Rough figures, taken from calculations and perturbed at random

The calcium–calcium complex (Ca_Hf–Ca_Hf) in monoclinic HfO₂ was studied in approximate hybrid DFT (HSE06), where its binding energy (positive means attraction) for Ca_Hf²⁻ + Ca_Hf²⁻ ⇌ (Ca_Hf–Ca_Hf)⁴⁻ equals -0.92 eV. Within approximate hybrid DFT (HSE06), the scandium–lithium complex (Sc_Ga–Liᵢ) in GaN is found to have a binding energy (positive means attraction) for Sc_Ga⁰ + Liᵢ⁺ ⇌ (Sc_Ga–Liᵢ)⁺ of -0.12 eV.